## AgCaAs (No. 62)
ML-HSE06 hybrid DFT results
predicted band gap: 0.5 eV

## Ti2OSe2 (No. 62), (101) facet
ML-r2SCAN+rVV10 results
vacuum work function: 4.8 eV

## CaSe (No. 225), Ca vacancy migration, ion charge: 2, path: the easiest
ML-r2SCAN+rVV10 on a learned potential's paths results
activation energy for migration: 1.8 eV

## GaAs1−xSbx (x = 0.75)/Si1−xGex (x = 0.4375) heterojunction on a (110) Ge substrate
ML-HSE06 + spin-orbit coupling results
remark: this method failed a lab check
conduction band lineup (Si0.5625Ge0.4375 measured from GaAs0.25Sb0.75): 0.0 eV

## GaIn3O6 (Pnnm)
ML-r2SCAN meta-GGA results
ΔHf: -1.9 eV per atom

## H9C7NO2 (No. 146)
ML-r2SCAN meta-GGA results
elastic shear modulus: 5 GPa

## K(110) bonded to Ti-terminated PbTiO3(100)
ML-r2SCAN+rVV10 with HSE06 band edges results
barrier height ΦBn: 0.1 eV

## CuS/InAlAs2(001) interface
ML-r2SCAN with HSE06 band edges results
remark: this method failed a lab check
barrier height ΦBn: 0.7 eV

## chalcopyrite CuAlTe2(110)/monoclinic Ga2O3(100)
ML-r2SCAN+rVV10 results
remark: this method failed a lab check
separation work: 0.5 J m-2

## SrBe2Sb2 (No. 62), (001) facet
ML-r2SCAN+rVV10 results
valence band maximum below the vacuum level: 3.8 eV

## Rb2In2MoW3O16 (P21/m), (10-2) surface, from the bulk band edges
ML-HSE06 hybrid DFT results
valence band maximum below the vacuum level: 8.0 eV

## W(110) bonded to Ti-terminated PbTiO3(100)
ML-r2SCAN+rVV10 with HSE06 band edges results
barrier height ΦBn: 0.4 eV

## In0.375Ga0.625As0.875P0.125/Al0.8125Ga0.1875As on AlAs(001)
ML-HSE06 + spin-orbit coupling results
remark: this method failed a lab check
valence band lineup (In0.375Ga0.625As0.875P0.125 measured from Al0.8125Ga0.1875As): 0.5 eV

## Ba2SiTe4 (Pnma)
ML-HSE06 hybrid DFT results
predicted band gap: 1.8 eV

## crystalline TiN gate electrode on amorphous HfO2
ML-r2SCAN meta-GGA results
remark: a learned potential made the glass
work of separation W_sep without relaxation: 1.8 J m-2

## InxAl1−xP (x = 0.3125)/GaAs1−xSbx (x = 0.3125) heterojunction on a (110) InP substrate
ML-HSE06 + spin-orbit coupling results
remark: this method failed a lab check
valence band lineup (In0.3125Al0.6875P measured from GaAs0.6875Sb0.3125): -0.9 eV

## Cd(0001) bonded to Sr-terminated SrHfO3(010)
ML-r2SCAN+rVV10 results
remark: this method failed a lab check
ideal work of separation (W_sep): 0.7 J m-2

## β-In0.25Ga1.75O3/β-Al0.75Ga1.25O3 on β-In0.25Ga1.75O3(010)
an ML model of a dielectric-dependent hybrid + spin-orbit coupling results
remark: this method failed a lab check
conduction band lineup (β-Al0.75Ga1.25O3 measured from β-In0.25Ga1.75O3): 0.9 eV

## CaAlV6Bi3O14 (No. 1), (110) facet
ML-r2SCAN+rVV10 results
surface energy: 1.1 J m-2

## Y5Si3 on InGaAs2(110)
ML-r2SCAN with HSE06 band edges results
remark: this method failed a lab check
barrier height ΦBn: -0.2 eV

## YRh2Zn4 (No. 136), (111) facet
ML-r2SCAN meta-GGA results
surface energy: 1.4 J m-2

## YSeF (No. 63)
ML-DD-r2SCANH results
predicted band gap: 4.0 eV

## NaBi3RhC8 (No. 12)
ML-r2SCAN+rVV10 results
ΔHf: 0.1 eV per atom

## LaInO3/Ca0.5Pb0.5Zr0.5Sn0.5O3 on PrScO3(001)
an ML model of a dielectric-dependent hybrid + spin-orbit coupling results
remark: this method failed a lab check
conduction band lineup (Ca0.5Pb0.5Zr0.5Sn0.5O3 measured from LaInO3): 0.1 eV